Machine-learning estimates, not calculations

crystal & space group & system & functional & remark & result \\
\hline
monoclinic HfO2 & P21/c & rhenium replacing a hafnium atom next to interstitial nitrogen & ML-estimated HSE06 & shallow levels aren't counted & location of ε(-1/-2) above the valence band edge 3.63 eV \\
α-quartz SiO2 & P3221 & Hf on Si's site next to interstitial C & ML-predicted HSE06 & shallow levels aren't counted & thermodynamic charge transition level (+2/+1) from the valence band 2.09 eV \\